Surrogate-model predictions

4H-silicon carbide, Nᵢ migration, 2- charge state by ML-estimated DFT (r2SCAN) => migration barrier 2.25 eV